Surrogate-model predictions

Formula	Case	Theory	Binding energy (positive if they attract) (Mo_La(+3) + Te_O(+2) → Mo_La–Te_O(+5)) [eV]
A-lanthana	complex formed by O-site Te and La-site Mo	ML-HSE06	0.32